RbY2InSe4 (space group R-3m) was studied in ML-r2SCAN meta-GGA, where its r2SCAN electronic dielectric constant equals 6.25.
Ba2HfSnO6 (space group Fm-3m) was studied in ML-r2SCAN meta-GGA, where its high-frequency dielectric constant equals 4.17.
Within ML-r2SCAN meta-GGA, Ca9Al6Ir2O22 (space group P3) is found to have a r2SCAN electronic dielectric constant of 4.07.
Within ML-HSE06 hybrid DFT, Gd3In5O12 (space group No. 230) is found to have a high-frequency dielectric constant of 3.99.
Within ML-HSE06 hybrid DFT, As2FeO8Sr2 (space group No. 12) is found to have a high-frequency dielectric constant of 2.96.
MoO3 (space group No. 2) was studied in ML-HSE06 hybrid DFT, where its high-frequency dielectric constant equals 4.85.
Within ML-HSE06, on the structure from r²SCANh, BaMnO6Pt (space group No. 149) is found to have a high-frequency dielectric constant (HSE06) of 8.2.
Within ML-r2SCAN meta-GGA, Ag2CaSe5SiSn (space group No. 8) is found to have a r2SCAN electronic dielectric constant of 8.4.
Within ML-r2SCAN meta-GGA, CuO9P3 (space group No. 149) is found to have a high-frequency dielectric constant of 4.84.
Within ML-r2SCAN meta-GGA, Ir5N5O11Re4Zn3 (space group No. 160) is found to have a r2SCAN electronic dielectric constant of 10.0.
Within ML-HSE06 hybrid DFT, Tl2BaMo2O8 (space group Cmce) is found to have a high-frequency dielectric constant of 3.62.
Within ML-HSE06 hybrid DFT, Fr3I6La (space group No. 84) is found to have a high-frequency dielectric constant of 3.30.